1. Sr3YIr8 (R3m), neutral strontium-site vacancy, strontium-rich environment: ML-r2SCAN formation energy 2.3 eV
2. SiO2 (P3_121), neutral silicon-site vacancy, silicon-rich environment: ML-r2SCAN formation energy 15.2 eV
3. K3Y(PO4)2 (P2_12_12_1), neutral phosphorus-site vacancy, phosphorus-rich environment: ML-r2SCAN formation energy 12.3 eV
4. MgScTi2CN3 (R3m), neutral nitrogen-site vacancy, nitrogen-rich environment: ML-r2SCAN formation energy 2.6 eV
5. SrCaCuO2I2 (Cmcm), neutral iodine-site vacancy, iodine-rich environment: ML-r2SCAN formation energy 2.3 eV
6. NaNdGa4S8 (Fddd), neutral gallium-site vacancy, gallium-rich environment: ML-r2SCAN formation energy 4.5 eV
7. CuAsP (P2_1/c), neutral phosphorus-site vacancy, phosphorus-rich environment: ML-r2SCAN formation energy 1.7 eV
8. ordered Hf0.5Ti0.5C (P4/mmm), neutral carbon-site vacancy, carbon-rich environment: ML-r2SCAN formation energy 0.7 eV